Estimated by a model fitted to DFT

With ML-predicted r²SCAN+rVV10, we obtain for tetragonal Hf3Te2(001) on top of cubic TiIr3(110) an interfacial work of separation of 2.16 J/m2.
Calculations on tetragonal MnIr(110) on top of trigonal La2O3(01-11) with ML-predicted r²SCAN+rVV10 (remark: this method failed a lab check: work of separation) yield an interfacial work of separation of 1.71 J/m2.
Calculations on orthorhombic LaAsTe(001) on top of rhombohedral SnSb2Te4(0001) with ML-predicted r²SCAN+rVV10 yield an interfacial work of separation of 0.55 J/m2.
Calculations on triclinic Te3SeO8(001) on top of tetragonal SrAu2O4(110) with ML-predicted r²SCAN+rVV10 yield an interfacial work of separation of 0.79 J/m2.
Calculations on monoclinic Hf2Te(001) on top of tetragonal Ti2N(110) with ML-predicted r²SCAN+rVV10 yield an interfacial work of separation of 2.29 J/m2.
Calculations on P63/mmc Pm(0001) on P63mc GaN(0001)A with ML-predicted r²SCAN+rVV10 (remark: this method failed a lab check: work of separation) yield an interfacial work of separation of 3.82 J/m2.
With ML-predicted r²SCAN+rVV10, we obtain for monoclinic CuAl(10-1) on top of cubic LiTl(111) an interfacial work of separation of 1.77 J/m2.
Calculations on cubic Cu(110) on top of monoclinic In2Ge2O7(110) with ML-predicted r²SCAN+rVV10 (remark: this method failed a lab check: work of separation) yield an interfacial work of separation of 1.58 J/m2.
With ML-predicted r²SCAN+rVV10, we obtain for P-6m2 LiPd(10-10) on P4/nmm CaHBr(001) (remark: this method failed a lab check: work of separation) an interfacial work of separation of 0.55 J/m2.
Calculations on cubic Ag(111) on top of cubic Co2MnGa(110) with ML-predicted r²SCAN+rVV10 yield an interfacial work of separation of 2.6 J/m2.
Calculations on tetragonal CoPt(001) on top of monoclinic BiO2(111) with ML-predicted r²SCAN+rVV10 (remark: this method failed a lab check: work of separation) yield an interfacial work of separation of 3.51 J/m2.
Calculations on WSi2(110) with a Pb(111) overlayer with ML-predicted r²SCAN+rVV10 (remark: this method has passed no lab check, and failed one on pairs that react) yield an interfacial work of separation of 1.53 J/m2.
With ML-predicted r²SCAN+rVV10, we obtain for R-3m As(0001) on Fm-3m ScN(100) (remark: this method failed a lab check: work of separation) an interfacial work of separation of 0.66 J/m2.
With ML-predicted r²SCAN+rVV10, we obtain for P6/mmm YSi2(10-10) on P4/nmm BaHCl(001) (remark: this method failed a lab check: work of separation) an interfacial work of separation of 0.3 J/m2.
Calculations on P-3m1 Sm2O2S(01-11) on I-42d CaGeN2(001) with ML-predicted r²SCAN+rVV10 yield an interfacial work of separation of 1.56 J/m2.
Calculations on cubic Mo3Ge(100) on top of W(100) [Im-3m] with ML-predicted r²SCAN+rVV10 yield an interfacial work of separation of 5.52 J/m2.